# Neural-network predictions for known or invented materials

ML-HSE06 + spin-orbit coupling predicts that the Zn$_{0.5625}$Mg$_{0.4375}$S$_{0.5}$Se$_{0.5}$–ZnS$_{1-x}$Te$_{x}$ (x = 0.5625) heterointerface on a (110) ZnSe substrate (remark: this method failed a lab check) has a valence band offset E$_{v}$(first layer) − E$_{v}$(second layer) of -1.28 eV. ML-r2SCAN+rVV10 with HSE06 band edges predicts that a V$_\text{Au}$ center in Au$_{2}$HfS$_{3}$ in #12 (in the growth environment that most promotes this defect) (remark: further charges may be stable) has a formation energy with the Fermi level at midgap of 0.03 eV. ML-r²SCAN predicts that Mg$_{3}$ScN$_{3}$ in #46 has a static ε$_{r}$ of 15.6. ML-r²SCAN predicts that amorphous S-Ga-Se (32 at.% Ga and 32 at.% Se, balance S) (remark: a learned potential made the glass) has a static dielectric constant of 10.1. ML-r2SCAN with HSE06 band edges predicts that Ga$_{2}$AsP (001) covered by TaPd$_{3}$ (remark: this method failed a lab check) has a barrier height Φ$_{Bn}$ of 1.05 eV. ML-r2SCAN and r2SCAN+rVV10 predicts that Ca6Sb3P in P21/c has a static ε$_{r}$ of 16.3. ML-r2SCAN+rVV10 with HSE06 band edges gives Ru(0001) on LiTaO3(10−10) (lithium niobate structure) a barrier height Φ$_{Bn}$ of 1.59 eV. ML-r²SCAN gives RbTlTe$_{2}$Fe$_{2}$S$_{6}$ in #103 (temperature: 300) a lattice contribution to the thermal conductivity at 300 K (directional average, single isotope per element, r2SCAN + BTE) of 0.38 W m-1 K-1. ML-r2SCAN with HSE06 band edges gives a Cl$_\text{O}$ center in BaBiO$_{3}$ in #14 (in the growth environment that most promotes this defect) (remark: further charges may be stable) a formation energy with the Fermi level at midgap of 2.41 eV. ML-r²SCAN predicts that the (10$\bar{1}$1) Si$_{6}$Ru$_{7}$Be surface in #148 has an electron work function of 4.84 eV. ML-r2SCAN with HSE06's shift gives amorphous Ge-Sb-Si (11 at.% Sb and 11 at.% Si, balance Ge) (remark: a learned potential made the glass; this method failed a lab check) a predicted Tauc gap of 0.45 eV. ML-r²SCAN predicts that Sr$_{3}$SbSO$_{3}$F$_{7}$ in #160 has an electron effective mass m* of 1.95 mₑ. an ML model of the study of adsorption in HSE06+D4 (starting from r2SCAN's structures) predicts that the (310) K$_{2}$HfTe$_{3}$ surface in #12 has a HSE06-D4 E$_{ad}$ of O of 0.51 eV. ML-r²SCAN predicts that Rb$_{3}$TaF$_{8}$ in #15 has a formation energy from the elements of -3.42 eV per atom. ML-r²SCAN predicts that Ca$_{2}$Zn$_{4}$AgPt$_{2}$Au in #44 has an ω$_{p}$ of 4.96 eV. an ML model of the study of a defect (r2SCAN, against HSE06's band edges) gives Cl on S's site in MgS in P63/mmc (remark: further charges may be stable) a defect formation energy at mid-gap under the most favorable growth conditions of -0.47 eV.